HfSc7W3 (space group R-3) was studied in ML-r²SCAN, where its single-crystal elastic constant C13 equals 65 GPa.